Neural-network predictions for real and hypothetical materials (not first-principles results).

| Crystal | Space group | System | Theory | Remark | Result |
|---|---|---|---|---|---|
| TiSi on ZnS(110) | - | - | ML-DFT-r2SCAN | - | interface energy per unit area 0.36 J m⁻² |
| CaHfPdF10 | C2/c, no. 15 | - | ML-DFT-r2SCAN | - | high-frequency relative permittivity 2.46 |
| Ca2MgV2CuBr2O8 | P-1 | - | ML-DFT-HSE06 | - | high-frequency relative permittivity 3.61 |
| IrMoTeO6 | P21212, no. 18 | - | ML-r2SCAN+U+rVV10 | without LO-TO splitting | highest phonon wavenumber at q = 0 (without LO–TO splitting) 908 cm^-1 |
| Zr2SnSe5 | Cm, no. 8 | - | ML-r2SCAN+rVV10 | - | shear modulus G 18.4 GPa |
| (001) MgAgAl surface | P4/nmm, no. 129 | - | ML-DFT-r2SCAN | - | work function Φ 3.62 eV |
| amorphous Si65Zr30Ni5 oxide | - | - | ML-DFT-r2SCAN | a learned potential made the glass | static k value 7.24 |
| (100) Ba2Sr(BO3)2 surface | C2/m, no. 12 | from the bulk band edges | ML-DFT-HSE06 | - | E_vac − E_VBM 5.61 eV |